Formula, Space group, Method, Energy of formation [eV per atom]
Sc4Ni2PdSn, P4/mmm, ML-DFT-r2SCAN, -0.59
monoclinic Ba6Ca4Sc2In3Si, No. 12, ML-DFT-r2SCAN, -0.31